Machine-learning estimates, not calculations

Task: estimate the ML-predicted HSE06 result for one Cd atom in place of a host Hf atom immediately neighbouring an interstitial C atom in monoclinic HfO2 (remark: shallow levels aren't counted).
Answer: -3/-4 ionization level above the VBM 4.26 eV

Task: estimate the ML-estimated HSE06 result for a sodium atom at an interstitial site beside arsenic replacing an oxygen atom in rutile TiO2 (remark: shallow levels aren't counted).
Answer: ε(+8/+6) referenced to the valence band edge 0.97 eV

Task: estimate the estimated HSE06 result for a complex of Ga replacing a Zr atom and an extra, interstitial Co atom in monoclinic ZrO2 (remark: shallow levels aren't counted).
Answer: ε(-1/-2) referenced to the valence band edge 4.84 eV

Task: estimate the ML-HSE06 result for the nearest-neighbour pair of one Mn atom in an interstitial position and a single Ni interstitial in CuAu-I ordered InGaAs2 (P-4m2) (an ordered alloy) (remark: shallow levels aren't counted).
Answer: position of the +1/0 level above the VBM 0.51 eV

Q: What does surrogate HSE06 give for a nearest-neighbor pair of a Si atom occupying an O site and F in place of one O atom in monoclinic Ga2O3 (remark: shallow levels aren't counted)?
A: The ε(+6/+5) above the valence band maximum is 0.55 eV.

Q: What does ML-estimated HSE06 give for a single Sn atom replacing Mg and one Ti atom in place of a host Mg atom on neighbouring sites in rock-salt MgO (remark: shallow levels aren't counted)?
A: The ε(+2/+1) referenced to the valence band edge is 4.08 eV.

Task: estimate the ML-estimated HSE06 result for the nearest-neighbour pair of Hf occupying one Zn site and the Re_Zn substitutional defect in wurtzite ZnO (remark: shallow levels aren't counted).
Answer: +4/+3 level, VBM-referenced 1.11 eV

Task: estimate the ML-estimated HSE06 result for the Zn_Hf substitutional defect directly beside one Fe atom in place of a host Hf atom in hafnon, HfSiO4 (remark: shallow levels aren't counted).
Answer: position of the -2/-3 level above the VBM 2.25 eV